Neural-network predictions for known or invented materials.

With ML-r²SCAN+rVV10 with HSE06 band edges, we obtain for hexagonal Sc₅Si₃(10-10)/cubic C(100) (remark: this method failed a lab check) an n-type SBH of 4.24 eV.
Calculations on amorphous Al–Sr–O–N (35.8 at.% Al, 9 at.% Sr, 40.3 at.% O and 14.9 at.% N) with ML-DFT-r2SCAN (remark: a learned potential made the glass) yield an energy of formation per atom of -2.59 eV per atom.
With ML-DFT-r2SCAN, we obtain for Sn₃Ir deposited on HfO₂, interfacial oxygen 7 nm⁻² (remark: a learned potential made the glass) a work per unit area to separate the interface without relaxation of 2.42 J m-2.
With ML-r²SCAN+rVV10, we obtain for AsBiS₄Zn(100) surface [No. 82] an ionisation energy of 5.92 eV.
Calculations on Al₄Ca₃Pt₇ [No. 12] with ML-DFT-r2SCAN yield a plasma frequency of 3.58 eV.
Calculations on IrPt₁₀RhSi₄Zr₄ [No. 8] with ML-DFT-r2SCAN yield a ΔH_f of -1.02 eV per atom.
Calculations on perovskite LaLuO₃(100)/triclinic CaGe₂O₅(10-1) with ML-r²SCAN+rVV10 with HSE06 band edges yield a valence band offset (LaLuO₃ relative to CaGe₂O₅) of 0.69 eV.
With ML-r²SCAN+rVV10, we obtain for Pnnm FeSe2(101) on Cmce CoGe2(110) (remark: this method failed a lab check) a work of separation W_sep of 1.69 J m-2.
Calculations on Zr3Ir on InGaP2(001) with ML-r²SCAN with HSE06 band edges (remark: this method failed a lab check) yield an n-type SBH of 0.67 eV.
With ML-DFT-r2SCAN, we obtain for the HfSi₂/Cd₂SeTe(110) metal-semiconductor junction an interfacial energy per unit area (γ_int) of 0.39 J m-2.
With ML-r²SCAN+rVV10 with HSE06 band edges, we obtain for Fddd Sc2Se3(001) on P63/mmc MoSe2(0001), fit 2 a valence band offset (Sc₂Se₃ relative to MoSe₂) of 0.15 eV.
With ML-r²SCAN with HSE06 band edges, we obtain for Fe vacancy in TeFe2Se2 [Pnma] (remark: further charges may be stable) an ε(0/1-) − E_v of 0.63 eV.